At the ML model of a dielectric-dependent hybrid with spin–orbit coupling level, calcium zirconate/K0.5Ag0.5TaO3, pseudomorphic on SrTiO3(001) (remark: this method failed a lab check) shows a VBM of CaZrO3 relative to K0.5Ag0.5TaO3 of -0.61 eV.

At the ML model of a dielectric-dependent hybrid with spin–orbit coupling level, AgNbO3/SrTiO3 on NdGaO3(001) (remark: this method failed a lab check) shows a VBM of AgNbO3 relative to SrTiO3 of 0.75 eV.

At the ML model of a dielectric-dependent hybrid with spin–orbit coupling level, La0.5Y0.5ScO3/barium titanate, pseudomorphic on SrTiO3(001) (remark: this method failed a lab check) shows a VBM of La0.5Y0.5ScO3 relative to BaTiO3 of -0.24 eV.

According to an ML model of a dielectric-dependent hybrid with spin–orbit coupling, potassium niobate/KTa0.75Nb0.25O3, pseudomorphic on KTa0.75Nb0.25O3(001) (remark: this method failed a lab check) has a VBM of KNbO3 relative to KTa0.75Nb0.25O3 of 0.15 eV.

According to an ML model of a dielectric-dependent hybrid with spin–orbit coupling, K0.5Ag0.5TaO3/lanthanum scandate, pseudomorphic on LaAlO3(001) (remark: this method failed a lab check) has a VBM of K0.5Ag0.5TaO3 relative to LaScO3 of 0.29 eV.

At the ML model of a dielectric-dependent hybrid with spin–orbit coupling level, Y0.5Bi0.5ScO3/Sr0.5Pb0.5SnO3, pseudomorphic on Sr0.5Ca0.5Zr0.5Ti0.5O3(001) (remark: this method failed a lab check) shows a VBM of Y0.5Bi0.5ScO3 relative to Sr0.5Pb0.5SnO3 of 0.49 eV.

According to an ML model of a dielectric-dependent hybrid with spin–orbit coupling, SrHfO3/K0.5Ag0.5SbO3 on BiScO3(001) (remark: this method failed a lab check) has a VBM of SrHfO3 relative to K0.5Ag0.5SbO3 of -0.86 eV.

According to an ML model of a dielectric-dependent hybrid with spin–orbit coupling, KTa0.25Sb0.75O3/PbTi0.25Ge0.75O3, pseudomorphic on Ba0.5Pb0.5TiO3(001) (remark: this method failed a lab check) has a VBM of KTa0.25Sb0.75O3 relative to PbTi0.25Ge0.75O3 of -1.52 eV.

According to an ML model of a dielectric-dependent hybrid with spin–orbit coupling, potassium tantalate/K0.5Ag0.5NbO3, pseudomorphic on PbTiO3(001) (remark: this method failed a lab check) has a VBM of KTaO3 relative to K0.5Ag0.5NbO3 of -0.60 eV.

According to an ML model of a dielectric-dependent hybrid with spin–orbit coupling, β-(Al0.25Ga0.75)2O3/β-Al1.25In0.5Ga0.25O3, pseudomorphic on β-Al0.75Ga1.25O3(−201) (remark: this method failed a lab check) has a VBM of β-Al0.5Ga1.5O3 relative to β-Al1.25In0.5Ga0.25O3 of -0.21 eV.

At the ML model of a dielectric-dependent hybrid with spin–orbit coupling level, SrSnO3/Ba0.5Ca0.5SnO3 on LaScO3(001) (remark: this method failed a lab check) shows a VBM of SrSnO3 relative to Ba0.5Ca0.5SnO3 of 0.04 eV.

According to an ML model of a dielectric-dependent hybrid with spin–orbit coupling, strontium stannate/strontium hafnate, pseudomorphic on Ca0.5Pb0.5Sn0.5Ti0.5O3(001) (remark: this method failed a lab check) has a VBM of SrSnO3 relative to SrHfO3 of -0.29 eV.